Surrogate-model predictions

C on N's site next to F on N's site in wurtzite GaN (P63mc) was studied in surrogate HSE (remark: shallow levels aren't counted), where its transition level ε(-1/+1) measured from the VBM equals 3.03 eV.
The magnesium–copper complex (Mg_Si–Cu_i) in quartz (SiO2) (P3221) was studied in ML-predicted HSE, where its complex binding energy (Mg_Si⁻¹ + Cu_i⁺¹ -> (Mg_Si–Cu_i)⁰, > 0 is attractive) equals 2.7 eV.